At the ML-r²SCAN+rVV10 level, amorphous Zn53Ga30In17 oxide (remark: a learned potential made the glass) shows an average cation CN of 4.49.

At the ML-r²SCAN level, ordered Sr0.8Ca0.2O (C2/m) shows a single-crystal elastic constant C66 of 62.9 GPa.

At the ML-r²SCAN+rVV10 level, In31NiTe16S32 (Cm) shows a cohesion energy of 3.36 eV atom⁻¹.

At the ML-r²SCAN+rVV10 level, the CdTe(100)/ZrSe2(0001) interface shows an interface dipole of -0.12 eV.